Surrogate-model predictions

Cmcm BaPd (010)/Fddd RuGa2 (010) | ML-predicted r2SCAN+rVV10 (remark: this method failed a lab check: work of separation) | work of separation 1.73 J/m^2
Cmce Ga (001)/Fm-3m ErSb (100) | ML-predicted r2SCAN+rVV10 | work of separation 1.1 J/m^2